None of the values below was calculated or measured; each is a machine-learned estimate of what the named method would yield. Some random noise has been added.

ML-r²SCAN dopant segregation energy (positive if the dopant prefers the semiconductor interior to every interface site) for As substituting for Si at an interface site in the Nb/SiGe(110) stack (remark: an idealized interface): -1.25 eV.
In ML-r²SCAN, the interface segregation energy (lowest-energy interface site minus semiconductor bulk site) associated with the YGe (CrB type)/SiGe(001) heterointerface hosting interstitial Al (remark: an idealized interface) is -2.11 eV.
For reference, the ML-r²SCAN bulk-to-interface transfer energy (dopant energy at the best interface site minus that in the semiconductor) for substitutional Te on the Si site at the plane of contact between HfIr3 and Si(001) (remark: an idealized interface) is -1.12 eV.
For reference, the ML-r²SCAN dopant segregation energy for an extra B atom between lattice sites at the interface of VCoSi on SiGe(110) (remark: an idealized interface) is about -3.8 eV.
Applied to Ge on a host lattice site at the buried interface of Lu (hcp)-covered Si(111) (remark: an idealized interface), ML-r²SCAN gives the interfacial segregation energy (energy at the preferred interface site, taking the semiconductor interior as zero) as -0.4 eV.
For the interfacial dopant segregation energy of one Zn atom in place of a host Ge atom at an interface site in the La3Se4/Ge(001) stack (remark: an idealized interface), ML-r²SCAN yields -1.01 eV.
For substitutional Sb on the Si site at the boundary between Si(001) and a film of a-Ta0.9Nb0.1O2.5 (remark: an idealized interface; a learned potential made the glass), ML-r²SCAN gives the bulk-to-interface segregation energy as -0.1 eV.
Within the ML-r²SCAN approximation, the segregation energy (dopant energy at the best interface site minus that inside the semiconductor) for the Ti_i defect at the plane of contact between Mo and Si(110) (remark: an idealized interface) takes the value -2.96 eV.
With ML-r²SCAN, the segregation energy (dopant energy at the best interface site minus that inside the semiconductor) for Al at a site normally held by Si located at the SiGe(110)/Ta boundary (remark: an idealized interface) is -0.93 eV.
Modelling one S atom in place of a host Si atom at the plane of contact between Ru (hcp) and Si(110) (remark: an idealized interface) with ML-r²SCAN, one finds that the energy of segregation (dopant at the optimal interface site minus dopant in the semiconductor) is about -1.9 eV.
This section concerns the Sc interstitial at the Si(111) face beneath a layer of TaB2 (remark: an idealized interface), whose segregation energy in ML-r²SCAN is -3.1 eV.
According to ML-r²SCAN, the segregation energy (final minus initial energy as the dopant leaves the semiconductor interior for the best interface site) for the Pd interstitial located at the Si(110)/PtAl2 boundary (remark: an idealized interface) equals -2.19 eV.
The table lists the ML-r²SCAN interface segregation energy for V3Pd on SiGe(110) with Hf at an interstitial site at the interface (remark: an idealized interface) as about -3.3 eV.
